Rough figures, taken from calculations and perturbed at random

* SiGe, ordered as zinc blende (the real alloy is random), single Sb atom replacing Si as a nearest neighbour of B at a site normally held by Si: approximate HSE06 (remark: B_Si(-1) can rearrange into a lower defect) binding energy (positive if they attract) (between neutral defects) 1.49 eV
* beta-Si3N4 (P63/m), Si on N's site next to a vacancy of N: approximate HSE06 binding energy (positive if they attract) (Si_N(+2) + v_N(+1) → Si_N–v_N(+3)) -0.16 eV
* m-ZrO2, La on Zr's site next to interstitial H: approximate HSE06 distance of the 0/-2 level below the conduction band 1.54 eV
* wurtzite GaN, Li on Ga's site next to Mg on Ga's site: approximate HSE06 (remark: the host may rearrange around Li_Ga–Mg_Ga(+1)) binding energy associated with Li_Ga(+1) + Mg_Ga(0) → Li_Ga–Mg_Ga(+1) 0.74 eV
* HfSiO4 (I41/amd), complex of a single O vacancy and the V_O defect at nearest-neighbour separation: approximate HSE06 reaction energy gain for v_O(0) + v_O(+2) → v_O–v_O(+2) 1.12 eV
* α-quartz SiO2, K interstitial beside a B_Si substitution: approximate HSE06 defect-pair binding energy for B_Si(0) + K_i(+1) → B_Si–K_i(+1) 0.82 eV
* bixbyite In2O3, N_O bound to a nearest-neighbour O vacancy in the +1 charge state: approximate r2SCAN migration barrier (in all three dimensions) 1.94 eV
* alpha-Al2O3, single N atom replacing O with substitutional Ge on the Al site as its nearest neighbour: approximate HSE06 (remark: Ge_Al–N_O(+4) may not be converged) energy of the +4/+2 transition above the valence band top 0.74 eV
* monoclinic HfO2, Ta at a Hf site next to an extra, interstitial N atom: approximate HSE06 (remark: Ta_Hf–N_i can rearrange into a lower defect; N_i can rearrange into a lower defect) binding energy with pair and constituents neutral 2.25 eV
* germanium, In on Ge's site next to interstitial Li: approximate HSE06 binding energy evaluated at mid-gap 0.39 eV
* 4H-SiC (P63mc), B on Si's site next to interstitial O: approximate HSE06 (remark: B_Si–O_i can rearrange into a lower defect) stabilization energy of the pair in B_Si(-1) + O_i(0) → B_Si–O_i(-1) 1.15 eV
* wurtzite AlN (P63mc), substitutional lithium on the aluminum sublattice paired with a lithium atom occupying an aluminum site: approximate HSE06 (remark: Li_Al–Li_Al can rearrange into a lower defect) ε(-1/-2) measured down from the conduction band edge 4.02 eV